Machine-learning estimates, not calculations

Crystal; System; Method; E_bind for neutral defects (positive if bound) [eV]
m-ZrO2; I-Ta pair (IO–TaZr); estimated DFT-HSE06; 0.65